Estimates for ideal, clean interfaces

When TiN (001) bonded to cubic perovskite-type KTaO$_3$ (110) is calculated with ML-estimated r2SCAN+rVV10 (remark: this method failed a lab check: a work of adhesion's change between two substrates), the work of separation is 1.1 J/m².
When Fm-3m Rh (100) on a Pm-3m MgAg (100) substrate is calculated with ML-estimated r2SCAN+rVV10, the work of separation is 3.5 J/m².
When Pnma Cr3C2(101) on Fm-3m Ni(110) is calculated with ML-estimated r2SCAN+rVV10, the work of separation is 4.1 J/m².
We ran ML-estimated r2SCAN+rVV10 on P6$_3$mc MgTe (10-10) on a P4$_1$2$_1$2 TeO$_2$ (101) substrate and found that its work of separation is 0.6 J/m².
We ran ML-estimated r2SCAN+rVV10 on P2$_1$3 RhSi (100) on a Pm-3m CuAu$_3$ (110) substrate and found that its work of separation is 2.6 J/m².
When P-62m Pt$_2$Ge (10-10) on a Cmcm Nb$_2$B$_3$ (010) substrate is calculated with ML-estimated r2SCAN+rVV10, the work of separation is 4.4 J/m².
When Pm-3m RuAl (111) on a P-3m1 Sb$_2$Te (0001) substrate is calculated with ML-estimated r2SCAN+rVV10, the work of separation is 3.5 J/m².
When Pm-3m ZrRu(100) on P-3m1 Ag2F(10-10) is calculated with ML-estimated r2SCAN+rVV10, the work of separation is 3.8 J/m².